Rough figures, taken from calculations and perturbed at random

HfZrO4 (Pc), Mg on Hf's site, an ordered alloy by approximate HSE06 (remark: the host may rearrange around Mg_Hf(+1); a lower state of Mg_Hf(+1) may be missing; the host may rearrange around Mg_Hf(0)) → (1+/0) thermodynamic transition level above the valence band edge 0.65 eV
Ge-I, C substitutional next to a C substitutional by approximate HSE06 → (0/1-) thermodynamic transition level above the valence band edge 0.68 eV
CuAu-I ordered InGaAs2 (P-4m2), substitutional Be on the Ga site next to a vacancy on the As sublattice, alloy in an ordered configuration by approximate HSE06 → (2+/0) thermodynamic transition level above the valence band edge 0.25 eV
monoclinic Ga2O3, substitutional Fe on the Ga site next to substitutional Ge on the Ga site by approximate HSE06 → (2+/1+) thermodynamic transition level above the valence band edge 0.57 eV
4H-SiC, substitutional vanadium on the Si site next to a C self-interstitial by approximate HSE06 (remark: at or just beyond a band edge in HSE06) → (1-/2-) thermodynamic transition level above the valence band edge 3.2 eV
MgO (Fm-3m), Al on Mg's site next to N on O's site by approximate HSE06 (remark: Al_Mg–N_O(+4) may not be converged) → (4+/2+) thermodynamic transition level above the valence band edge -0.09 eV
hafnon (HfSiO4), substitutional N on the O site next to a Si-on-Hf antisite defect by approximate HSE06 → (1-/2-) thermodynamic transition level above the valence band edge 5.64 eV
diamond cubic Si (Fd-3m), vacancy of Si next to interstitial H by approximate HSE06 → (0/1-) thermodynamic transition level above the valence band edge 0.54 eV
alpha-quartz SiO2 (P3221), Ge on Si's site next to interstitial Na by approximate HSE06 (remark: the host may rearrange around Ge_Si–Na_i(-1)) → (1+/1-) thermodynamic transition level above the valence band edge 5.13 eV
α-Al2O3 (R-3c), substitutional F on the O site next to substitutional Ti on the Al site by approximate HSE06 → (0/2-) thermodynamic transition level above the valence band edge 8.22 eV
zinc-blende ZnS (F-43m), substitutional Cl on the S site next to a vacancy on the S sublattice by approximate HSE06 (remark: the host may rearrange around Cl_S–v_S(0); the host may rearrange around Cl_S–v_S(-1)) → (0/1-) thermodynamic transition level above the valence band edge 2.62 eV
monoclinic InGaZnO4 (P2/m), substitutional Al on the Ga site next to a vacancy on the Ga sublattice, alloy in an ordered configuration by approximate HSE06 (remark: Al_Ga–v_Ga can rearrange into a lower defect) → (2-/3-) thermodynamic transition level above the valence band edge 1.83 eV
α-GaN, substitutional C on the Ga site next to substitutional Mn on the Ga site by approximate HSE06 → (1+/0) thermodynamic transition level above the valence band edge 1.06 eV
orthorhombic HfO2 (Pca21), substitutional Ti on the Hf site next to a vacancy on the O sublattice by approximate HSE06 → (1+/1-) thermodynamic transition level above the valence band edge 3.79 eV
hexagonal BN, substitutional Be on the B site next to a vacancy on the N sublattice by approximate HSE06 → (2+/0) thermodynamic transition level above the valence band edge -0.22 eV
zinc-blende AlAs (F-43m), substitutional C on the As site next to a vacancy on the As sublattice by approximate HSE06 → (0/2-) thermodynamic transition level above the valence band edge 1.51 eV
zinc-blende GaAs, substitutional Cu on the Ga site next to a Ga-on-As antisite defect by approximate HSE06 (remark: Cu_Ga–Ga_As can rearrange into a lower defect) → (1-/2-) thermodynamic transition level above the valence band edge 0.79 eV
monoclinic ZrO2 (P21/c), O vacancy by approximate HSE06 → (2+/1+) thermodynamic transition level above the valence band edge 3.49 eV
cuprite Cu2O, substitutional Cl on the O site next to substitutional Zn on the Cu site by approximate HSE06 (remark: the host may rearrange around Cl_O–Zn_Cu(-1); the host may rearrange around Cl_O–Zn_Cu(-2)) → (1-/2-) thermodynamic transition level above the valence band edge 1.82 eV
zircon-type ZrSiO4, substitutional F on the O site next to substitutional N on the O site by approximate HSE06 (remark: F_O–N_O(+5) may not be converged; the host may rearrange around F_O–N_O(+5)) → (5+/2+) thermodynamic transition level above the valence band edge 1.03 eV
rutile GeO2 (P42/mnm), substitutional F on the O site next to a vacancy on the O sublattice by approximate HSE06 → (3+/1+) thermodynamic transition level above the valence band edge 2.62 eV
beta-Si3N4 (P63/m), substitutional Ge on the Si site next to a Si-on-N antisite defect by approximate HSE06 (remark: Ge_Si–Si_N can rearrange into a lower defect) → (3+/2+) thermodynamic transition level above the valence band edge 1.49 eV
wurtzite AlN, substitutional Li on the Al site next to substitutional S on the N site by approximate HSE06 → (0/1-) thermodynamic transition level above the valence band edge 1.37 eV
wurtzite ZnO (P63mc), Ga on Zn's site next to N on O's site by approximate HSE06 → (1+/0) thermodynamic transition level above the valence band edge 1.11 eV